Machine-learning estimates, not calculations

ML-HSE06 predicts that the F_i defect with Y occupying one Ga site as its nearest neighbour in wurtzite GaN has a Fermi-level-dependent binding energy at mid-gap of 0.76 eV.
estimated HSE06 predicts that a nearest-neighbor pair of Ti replacing a Zr atom and Br replacing an O atom in Hf0.5Zr0.5O2 in hafnia's polar orthorhombic form, with Hf and Zr in alternate (001) planes has an energy lowering upon pairing, Br_O(+1) + Ti_Zr(-1) → Br_O–Ti_Zr(0) of 0.77 eV.
ML-HSE06 predicts that a complex of Zn on the Si site and Zn at a Si site in α-quartz SiO2 has a binding energy (positive if they attract) (Zn_Si(0) + Zn_Si(0) → Zn_Si–Zn_Si(0)) of 2.11 eV.
ML-HSE06 predicts that the Si_C-C_i pair in C (Fd-3m) has an energy lowering upon pairing, Si_C(0) + C_i(-2) → Si_C–C_i(-2) of 2.79 eV.
ML-HSE06 predicts that a complex of substitutional Ba on the Si sublattice and O replacing a N atom in orthorhombic Si2N2O has a reaction energy gain for Ba_Si(+1) + O_N(+1) → Ba_Si–O_N(+2) of 1.21 eV.
surrogate HSE06 predicts that Zr in place of one Y atom beside Nb substituting for Y in cubic Y2O3 has a binding energy for Nb_Y(0) + Zr_Y(0) → Nb_Y–Zr_Y(0) of 0.26 eV.
surrogate HSE06 gives the 1NN complex of the H interstitial with Co at an interstitial site in cubic Sc2O3 (Ia-3) an equilibrium binding energy at the conduction band's bottom of 0.05 eV.
ML-estimated HSE06 predicts that a complex of Ge replacing an Al atom and a Te atom occupying an O site in alpha-Al2O3 has a binding energy with the Fermi level at the conduction band's bottom of 1.26 eV.
ML-estimated HSE06 gives Te substituting for S adjacent to the Ga-on-W substitution in 2H-WS2 a binding energy associated with Ga_W(-3) + Te_S(0) → Ga_W–Te_S(-3) of 0.12 eV.
surrogate HSE06 gives a complex of a Fe interstitial and a Mn interstitial in anatase (TiO2) a pair binding energy at total charge +4 of -0.14 eV.
ML-predicted HSE06 gives W on the Hf sublattice immediately neighbouring the S-on-O substitution in polar orthorhombic HfO2 a binding energy (attraction positive) for S_O(0) + W_Hf(+2) → S_O–W_Hf(+2) of 0.88 eV.
estimated HSE06 gives B on the In sublattice immediately neighbouring the Be-on-In substitution in zinc-blende InP (F-43m) a binding energy of the neutral pair of -0.16 eV.
ML-estimated HSE06 predicts that the Mn_i-Na_i pair in 4H-SiC has a complex binding energy with E_F at mid-gap of -0.04 eV.
estimated HSE06 predicts that the N-on-As substitution with one Ca atom in place of a host Ga atom as its nearest neighbour in cubic GaAs has a binding energy (positive if they attract) (between neutral defects) of 0.89 eV.
estimated HSE06 hybrid DFT gives the complex formed by fluorine at an interstitial site and vanadium at an interstitial site in diamond cubic Si an E$_b$ for E$_F$ = E$_v$ + E$_g$/2 (positive if bound) of 0.94 eV.
surrogate HSE06 gives a nearest-neighbor pair of an extra, interstitial H atom and Ag in place of one Be atom in bromellite (BeO) a charge-conserving binding energy for Ag_Be(0) + H_i(+1) → Ag_Be–H_i(+1) of 0.51 eV.
ML-estimated HSE06 gives the first-neighbour pair formed by substitutional La on the Ga site and N occupying one O site in beta-Ga2O3 (C2/m) a binding energy of the +1 complex of -0.06 eV.
ML-estimated HSE06 gives a complex of S replacing a P atom and a K atom at an interstitial site in cubic GaP a reaction energy gain for S_P(+1) + K_i(+1) → S_P–K_i(+2) of -0.41 eV.
ML-HSE06 predicts that an Ag_Zn substitution next to niobium on the indium site in InGaZnO4 (P2/m) (an ordered alloy) has a binding energy (positive if they attract) (Ag_Zn(0) + Nb_In(+2) → Ag_Zn–Nb_In(+2)) of 0.21 eV.
ML-estimated HSE06 predicts that Mg on the Si sublattice and substitutional Ga on the Zr site on neighbouring sites in zircon (ZrSiO4) has a complex binding energy for total charge -2 of 0.45 eV.
ML-predicted HSE06 gives C on O's site next to La on In's site in cubic In2O3 a reaction energy gain for C_O(+6) + La_In(0) → C_O–La_In(+6) of 0.21 eV.
ML-predicted HSE06 gives a single S atom replacing Si with C on the Si sublattice as its nearest neighbour in zinc-blende SiGe (F-43m) (an ordered alloy) a binding energy (attraction positive) for C_Si(0) + S_Si(+2) → C_Si–S_Si(+2) of 0.03 eV.
estimated HSE06 gives Mo replacing a La atom paired with substitutional Zr on the La sublattice in hexagonal La2O3 (P-3m1) an association energy for Mo_La(-2) + Zr_La(+1) → Mo_La–Zr_La(-1) of 0.57 eV.
ML-HSE06 gives a nearest-neighbor pair of zirconium in place of one aluminum atom and zinc substituting for aluminum in w-AlN a neutral-state association energy of 4.36 eV.